Rough figures, taken from calculations and perturbed at random

B4 ZnO, Al occupying one Zn site as a nearest neighbour of F occupying one O site; approximate HSE06; binding energy at E_F = the valence band's top: -0.66 eV
monoclinic HfO2, Si on Hf's site next to interstitial O; approximate HSE06; neutral complex dissociation energy: 0.82 eV
HfZrO4 (Pc), Y_Hf-V_O complex, an ordered alloy; approximate HSE06; binding energy associated with Y_Hf(-1) + v_O(0) → Y_Hf–v_O(-1): 0 eV
4H-SiC (P63mc), substitutional O on the C site next to the Si_C substitutional defect; approximate HSE06; binding energy, neutral complex from neutral partners: 1.19 eV